Within ML-r2SCAN, hexagonal GaSi3Sb8Pd24 (space group No. 189) is found to have a reflectivity at the dip wavelength of 50 %.

Within ML-r2SCAN, orthorhombic Ni2VTi3 (space group No. 51) is found to have a reflectivity at the dip wavelength of 49 %.

tetragonal InAu5Y2 (space group No. 107) was studied in ML-r2SCAN, where its reflectivity at the dip wavelength equals 51 %.

hexagonal Ir2Zn8Mg7Nd2 (space group No. 191) was studied in ML-r2SCAN, where its reflectivity at the dip wavelength equals 53 %.

Within ML-r2SCAN, BaMg2PdGa (space group P4/mmm) is found to have a reflectivity at the dip wavelength of 46 %.

rhombohedral ZnRh4Zr3 (space group No. 166) was studied in ML-r2SCAN, where its reflectivity at the dip wavelength equals 39 %.

tetragonal Ir3Zr2La (space group No. 123) was studied in ML-r2SCAN, where its reflectivity at the dip wavelength equals 44 %.

BaNa3Zn4 (space group P4/mmm) was studied in ML-r2SCAN, where its reflectivity at the dip wavelength equals 56 %.

orthorhombic AlZn2PtY (space group No. 44) was studied in ML-r2SCAN, where its reflectivity at the dip wavelength equals 40 %.

Within ML-r2SCAN, orthorhombic Si6Zn5Ga (space group No. 65) is found to have a reflectivity at the dip wavelength of 52 %.

orthorhombic In5Zn2Sr (space group No. 71) was studied in ML-r2SCAN, where its reflectivity at the dip wavelength equals 72 %.

tetragonal AlCuPdNi (space group No. 119) was studied in ML-r2SCAN, where its reflectivity at the dip wavelength equals 50 %.

MnNiRhZn (space group P4/mmm) was studied in ML-r2SCAN, where its reflectivity at the dip wavelength equals 50 %.

monoclinic In4Al9Mg3Ge8 (space group No. 6) was studied in ML-r2SCAN, where its reflectivity at the dip wavelength equals 64 %.

Within ML-r2SCAN+rVV10, tetragonal Sc3YAc2Te2S (space group No. 129) is found to have a reflectivity at the dip wavelength of 31 %.

Within ML-r2SCAN, rhombohedral Al2MgLi6 (space group No. 166) is found to have a reflectivity at the dip wavelength of 48 %.